1. PbSe5Zn4 (R3m, rhombohedral), Sb substitutional on Se (Sb_Se), in the growth that favours it most: ML-r²SCAN with HSE06 band edges (remark: further charges may be stable) formation energy with the Fermi level at midgap 0.63 eV
2. Cu2LaO4(213) surface (I4_1/a, tetragonal): ML-DFT (r2SCAN) surface energy 1.21 J m-2
3. Co2Mg3Ru(01-13) surface (P-3m1, trigonal): ML-DFT (r2SCAN) work function φ 3.62 eV
4. VRh on N-terminated diamond(001): ML-r²SCAN with HSE06 band edges (remark: this method failed a lab check) n-type Schottky barrier 3.33 eV
5. Cl4SnSr (I-4m2, tetragonal): ML-r²SCAN+rVV10 me* 0.48 m_e
6. GaLa–a-Al2O3 interface, interfacial oxygen 7 nm⁻²: ML-DFT (r2SCAN) (remark: a learned potential made the glass; this method failed a lab check) effective gate work function φm,eff 3.38 eV
7. amorphous Si80B20 oxynitride with 31% N: ML-r²SCAN+rVV10 (remark: a learned potential made the glass) formation energy E_f -2.21 eV per atom
8. In2SiI8 (C2/m), (20-1) surface: ML-r²SCAN+rVV10 E_vac − E_VBM 6.01 eV